Rough figures, taken from calculations and perturbed at random

approximate HSE run on α-aluminum(III) oxide (space group #167), aluminum–oxygen divacancy (VAl–VO) (remark: the host may rearrange around v_Al–v_O(+2); v_Al can rearrange into a lower defect) finished: E_bind (positive = bound) for V_Al^0 + V_O^2+ → (V_Al–V_O)^2+ = 1.37 eV
approximate HSE run on diamond-cubic germanium, substitutional As impurity complexed with a substitutional B impurity (AsGe–BGe) finished: E_bind (positive = bound) for As_Ge^+ + B_Ge^- → (As_Ge–B_Ge)^0 = 0.07 eV
approximate HSE run on wurtzite aluminium nitride (space group #186), substitutional Hf on the Al site complexed with substitutional Ti on the Al site (HfAl–TiAl) (remark: at or just beyond a band edge in HSE06) finished: (2−/−) thermodynamic transition level above the valence band edge = 5.51 eV
approximate HSE run on fluorite calcium difluoride, vacancy on the Ca sublattice complexed with the F self-interstitial (V_Ca–F_i) (remark: v_Ca–F_i(-3) may not be converged) finished: E_bind (positive = bound) for Fermi level in the middle of the gap = -1.04 eV
approximate HSE run on monoclinic zirconium(IV) oxide (space group #14), substitutional Hf on the Zr site complexed with the O self-interstitial (Hf_Zr–O_i) finished: E_bind (positive = bound) for Hf_Zr^0 + O_i^0 → (Hf_Zr–O_i)^0 = -0.25 eV
approximate HSE run on monoclinic HfO2 (space group P21/c), Nb on Hf's site next to a vacancy of O finished: (2−/−) thermodynamic transition level above the valence band edge = 5.18 eV
approximate HSE run on 3C-carborundum (space group #216), C-on-Si antisite defect complexed with substitutional O on the C site (CSi–OC) finished: E_bind (positive = bound) for neutral defects = 1.61 eV
approximate r²SCAN run on hexagonal boron nitride, P_i diffusion, q=-1 finished: migration energy in the (0 0 1) plane = 0.46 eV
approximate HSE run on α-quartz germanium(IV) oxide, substitutional Y on the Ge site complexed with interstitial H (Y_Ge–H_i) finished: (0/+) thermodynamic transition level above the valence band edge = 1.4 eV
approximate HSE run on wurtzite gallium mononitride (space group #186), substitutional Be on the Ga site complexed with substitutional Mn on the Ga site (BeGa–MnGa) finished: E_bind (positive = bound) for Be_Ga^- + Mn_Ga^- → (Be_Ga–Mn_Ga)^2- = -0.4 eV
approximate r²SCAN run on C54 titanium disilicide, Ti-vacancy-assisted migration of Ti-site Ru finished: barrier to migration in the [0 1 1] direction = 4.37 eV
approximate HSE run on β-gallium sesquioxide, substitutional Al on the Ga site complexed with substitutional F on the O site (AlGa–FO) finished: E_bind (positive = bound) for Al_Ga^0 + F_O^+ → (Al_Ga–F_O)^+ = 0.02 eV
approximate HSE run on molybdenite (moly disulfide) (space group #194), substitutional N on the S site complexed with substitutional Nb on the Mo site (NS–NbMo) finished: E_bind (positive = bound) for N_S^0 + Nb_Mo^- → (N_S–Nb_Mo)^- = 0.13 eV
approximate HSE run on In2O3 (space group Ia-3), W migration by the interstitial mechanism, bixbyite, charge +4 (remark: In r2SCAN a form with the displaced host atom further from the guest, or the host further rearranged, lies up to 1.2 eV below the lowest compact form; If the spin changes on the way, to 2 unpaired electrons, the barrier in r2SCAN could be as low as 1.58 eV; If the spin changes on the way, to 2 unpaired electrons, the barrier in HSE06 could be as low as 1.50 eV) finished: 3D migration barrier = 1.93 eV
approximate HSE run on zinc-blende gallium monoarsenide, substitutional Cu on the Ga site complexed with a Ga-on-As antisite defect (CuGa–GaAs) (remark: Cu_Ga–Ga_As(+2) can rearrange into a lower defect; Cu_Ga–Ga_As can rearrange into a lower defect) finished: (0/2+) thermodynamic transition level above the valence band edge = -0.13 eV
approximate HSE run on elemental silicon-I, substitutional C impurity complexed with a substitutional Te impurity (CSi–TeSi) finished: E_bind (positive = bound) for Fermi level at the valence band maximum = -0.28 eV
approximate HSE run on hexagonal lanthanum sesquioxide, substitutional N on the O site complexed with a vacancy on the La sublattice (NO–VLa) (remark: N_O–v_La(+4) may not be converged; the host may rearrange around N_O(+7); N_O(+7) may not be converged; the host may rearrange around v_La(0)) finished: E_bind (positive = bound) for Fermi level at the host's own trapped hole's level = 3.35 eV
approximate r²SCAN run on rock-salt titanium(III) nitride, Ti-vacancy-assisted migration of Ti-site Mn finished: 3D migration barrier = 3.63 eV
approximate HSE run on indium gallium zinc oxide (InGaZnO4) (space group #10), Ga-on-Zn antisite defect complexed with a vacancy on the Zn sublattice (GaZn–VZn), atomically ordered alloy (remark: the host may rearrange around Ga_Zn–v_Zn(+2); a lower state of Ga_Zn–v_Zn(+2) may be missing) finished: (−/2+) thermodynamic transition level above the valence band edge = 1.47 eV
approximate HSE run on ZB indium monophosphide, substitutional S on the P site complexed with interstitial H (S_P–H_i) finished: E_bind (positive = bound) for Fermi level at the valence band maximum = -0.27 eV
approximate HSE run on bulk 2H-tungsten(IV) selenide, H_i diffusion, q=+1 finished: migration energy in the (0 0 1) plane = 1.18 eV
approximate HSE run on zinc-blende Si0.5Ge0.5, substitutional As on the Si site complexed with interstitial F (As_Si–F_i), atomically ordered alloy (remark: As_Si–F_i(+2) can rearrange into a lower defect) finished: (0/2+) thermodynamic transition level above the valence band edge = -0.14 eV
approximate r²SCAN run on rutile tin(IV) oxide, Fe_i diffusion, q=+3, unpaired electrons: 5 finished: barrier to migration in the [0 0 1] direction = 0.05 eV
approximate HSE run on tetragonal SrTiO3 (space group I4/mcm), Mg on Ti's site next to Na on Sr's site (remark: sensitive to the host's soft mode; the perfect host can distort, which the reference lacks; the host may rearrange around Mg_Ti–Na_Sr(0); the host may rearrange around Mg_Ti–Na_Sr(-1)) finished: (−/0) thermodynamic transition level above the valence band edge = 0.84 eV